Surrogate-model predictions (not simulated directly):

Formula  Space group  System  Theory  Remark  Result
film of Zn3Ni on Al2O3, with 4.5 interfacial O atoms per nm²  -  -  ML-r2SCAN  a learned potential made the glass  ideal work of separation with unrelaxed surfaces 2.6 J/m²
MgRh2O4(100) (Fd-3m)/HfO2(11-1) (P21/c) interface  -  -  ML-r2SCAN+rVV10 with HSE06 band edges  -  VBM of MgRh2O4 relative to HfO2 1.2 eV
BAs(001)–LaTe interface  -  -  ML-r2SCAN  -  interfacial energy per unit area (γ_int) 0.1 J/m²
Rb4In2Si3I12  P21/m  -  ML-r2SCAN  -  K_0 10 GPa
Ag(111)/anti-CdI2-structured Ta2C(01−12)  -  -  ML-r2SCAN+rVV10  this method failed a lab check  work of interfacial separation per unit area 2.6 J/m²
amorphous Ge62Si38 oxide  -  -  ML-r2SCAN+rVV10  a learned potential made the glass  per-atom formation energy -2.2 eV/atom
FeAl  P4/mmm  Fe and Al on each other's sites, charge: 0  ML-r2SCAN  -  close anti-site pair energy 1.2 eV
BaIn2Te4  Cccm  at 300 K  ML-r2SCAN+rVV10  -  isotopically pure lattice thermal conductivity 1.5 W/mK
HfS2(0001) (P-3m1)/RuSb2(010) (Pnnm) interface, fit 2  -  -  ML-r2SCAN+rVV10 with HSE06 band edges  -  VBM of HfS2 relative to RuSb2 -1.0 eV
film of Pd on Al2O3, with 4.5 interfacial O atoms per nm²  -  -  ML-r2SCAN  a learned potential made the glass  ideal work of separation with unrelaxed surfaces 1.6 J/m²
amorphous Ge22Si20Se58  -  -  ML-HSE06  a learned potential made the glass  predicted electronic band gap ignoring tail states 2.4 eV
TaB2(0001) (P6/mmm) deposited on CaMg2As2(0001) (P-3m1)  -  -  ML-r2SCAN+rVV10  this method failed a lab check  interface separation energy 1.7 J/m²
AgGaTe2(101) (I-42d) covered by NbRh3(100) (Pm-3m)  -  -  ML-r2SCAN+rVV10 with HSE06 band edges  this method failed a lab check  n-type Schottky barrier height 0.7 eV
monolayer α-In2Se3 (tetrahedral In down) on NiSi2(110)  -  -  ML-r2SCAN+rVV10 with HSE06 band edges  this method failed a lab check  n-type Schottky barrier height 0.6 eV
monolayer SnS2 on ZrSiS  -  -  ML-r2SCAN+rVV10 with HSE06 band edges  this method failed a lab check  n-type Schottky barrier height 0.3 eV
Na10PI3O6  I-42m  one phosphorus and one sodium atom with their lattice sites swapped, charge: 0  ML-r2SCAN  -  close anti-site pair energy 4.1 eV
Pt3Sn(111)/Al-terminated 312 MAX-structured Ti3AlC2(0001)  -  -  ML-r2SCAN+rVV10  this method failed a lab check  work of interfacial separation per unit area 3.7 J/m²
In8Ga9SbP18  Pbam  In self-interstitial  ML-r2SCAN with HSE06 band edges  further charges may be stable  (+/0) thermodynamic transition level above the valence band edge 1.3 eV
RuSi(100) (P213)/GeSb2Te4(0001) (R-3m) interface  -  -  ML-r2SCAN+rVV10 with HSE06 band edges  -  VBM of RuSi relative to GeSb2Te4 -0.1 eV
Ge4SeS3  P-1  Pb on Se's site  an ML model of the study of a defect (r2SCAN+rVV10, against HSE06's band edges)  further charges may be stable  defect formation energy (DFE) with E_F at the center of the band gap, under defect-favoring growth conditions 2.4 eV
amorphous As43Te57  -  -  ML-r2SCAN with HSE06's shift  a learned potential made the glass; this method failed a lab check  predicted Tauc gap energy E_T 0.7 eV
KNa2AuO2  P21  -  ML-r2SCAN  -  ε_s 8
SrCeBe18  C2/m  -  ML-r2SCAN  -  intrinsic resistivity at 300 K 26 μΩ-cm
Sc2CuBi2SeO6  C2/c  -  ML-r2SCAN  without LO-TO splitting  highest phonon wavenumber at q = 0 (without LO–TO splitting) 621 cm⁻¹
Ca3AsP  P21/c  -  ML-r2SCAN+rVV10  -  average electron effective mass 0.7 m_e
melt-quenched amorphous Sc0.63Ta0.25Si0.12O1.81  -  -  an ML model of a learned potential  -  density ρ 4.9 g/cm³
Sb(0001)/monolayer HfS2  -  -  ML-r2SCAN+rVV10  -  work of separation without relaxation 0.3 J/m²
melt-quenched amorphous Sn0.51Te0.26Se0.14S0.09  -  -  ML-r2SCAN+rVV10  a learned potential made the glass  Young's modulus of elasticity 27 GPa
MgRu8Zn  P2/m  one magnesium and one ruthenium atom with their lattice sites swapped, charge: 0  ML-r2SCAN  -  close anti-site pair energy 0.6 eV
Hf(0001)/spinel-structured ZnAl2O4(001)  -  -  ML-r2SCAN+rVV10 with HSE06 band edges  -  n-type Schottky barrier height 1.6 eV
Ba2ScPaS6  P21/c  (011) surface plane  ML-r2SCAN+rVV10  -  valence band maximum below the vacuum level 5.1 eV
K2AgCrF6  P1  -  ML-r2SCAN  -  predicted VBM–CBM gap 2.8 eV